Surrogate-model predictions (not calculations).

* film of PdIn on InAs(100): ML-r2SCAN meta-GGA interface energy 0.8 J/m²
* film of TiPt3 on SiGe(100): ML-r2SCAN meta-GGA interface energy 0.2 J/m²
* film of CoSn2 on 3C-SiC(100): ML-r2SCAN meta-GGA interface energy 1.7 J/m²
* film of IrSi on InAs(110): ML-r2SCAN meta-GGA interface energy 1.3 J/m²
* film of Pt2Si on CdTe(001): ML-r2SCAN meta-GGA interface energy 1.0 J/m²
* film of Re on Ga2AsSb(110): ML-r2SCAN meta-GGA interface energy 1.4 J/m²
* film of ZrIr2 on ZnO(10-10): ML-r2SCAN meta-GGA interface energy -0.5 J/m²
* NbAl3 on BeTe(001): ML-r2SCAN meta-GGA interface energy 1.3 J/m²
* film of ScGa3 on InGaP2(001): ML-r2SCAN meta-GGA interface energy 0.1 J/m²
* film of HfMo2 on Ga2AsSb(001): ML-r2SCAN meta-GGA interface energy 0.4 J/m²
* film of IrSn2 on InGaP2(001): ML-r2SCAN meta-GGA interface energy 0.9 J/m²
* film of Y5Sn3 on AlGaSb2(001): ML-r2SCAN meta-GGA interface energy -0.5 J/m²
* film of Sc on 6H-SiC(000-1): ML-r2SCAN meta-GGA interface energy -1.0 J/m²
* film of MgAg on In2AsP(001): ML-r2SCAN meta-GGA interface energy 0.3 J/m²
* film of Nb3Ir on CdSe(0001): ML-r2SCAN meta-GGA interface energy 0.7 J/m²
* film of LaZn5 on AlGaN2(0001): ML-r2SCAN meta-GGA interface energy 1.1 J/m²